The ML-estimated thermionic work function shown by O0.78S0.22 is 6.36 eV.